Neural-network predictions for real and hypothetical materials

Crystal, Space group, Case, Theory, Remark, Result
Pd4Ni4Cu4Ti4Mg5Ca5, #111, -, ML-DFT-r2SCAN, -, plasma frequency 2.65 eV
ordered Au2CSe0.875S0.125, #6, -, ML-DFT-r2SCAN, -, intrinsic resistivity at 300 K 41.7 uOhm cm
"glassy silicon boron zirconium oxynitride (B/(Si+B+Zr) = 0.34, Zr/(Si+B+Zr) = 0.12, N/(N+O) = 0.44)", -, -, ML-r2SCAN+rVV10, a learned potential made the glass, volumetric mass density 2.83 g/cm3
a-Al0.5Ge0.5O1.5N0.17–GaN interface, -, -, ML-r2SCAN with hybrid band edges, a learned potential made the glass; this method failed a lab check, "conduction band offset (CBO, Al0.5Ge0.5O1.5N0.17 minus GaN) 1.59 eV"
Br in Cu at 550 K, -, -, ML-DFT-r2SCAN, -, ΔG_seg at grain boundaries -1.14 eV
Al0.25Ga0.75P/In0.3125Al0.6875As0.0625P0.9375 grown on GaP(001), -, -, ML-HSE06+SOC, this method failed a lab check, valence band step from In0.3125Al0.6875As0.0625P0.9375 to Al0.25Ga0.75P 0.03 eV
ZnNi2Ba2, #166, "Ni and Zn on each other's sites, charge: 0", ML-DFT-r2SCAN, -, energy cost of swapping two nearby atoms 0.68 eV
Sc2SbSe, #123, (111) facet, ML-r2SCAN+rVV10, -, E_surf 0.76 J/m^2
NiMn3PSe2O13, #164, -, ML-r2SCAN+U, -, conduction-band effective mass 0.60 m_e
W (wolfram), -, dilute Ru solute, ML-DFT-r2SCAN, -, heat of solution with respect to the pure elemental solute 0.86 eV
glassy Si0.38Y0.37Sr0.15Ti0.1O1.67, -, -, ML-DFT-r2SCAN, a learned potential made the glass, estimated E_gap (incl. tail states) 3.55 eV
monolayer antimonene on Co(10-10), -, -, ML-r2SCAN+rVV10 with HSE06 band edges, this method failed a lab check, E_c − E_F at the interface 0.90 eV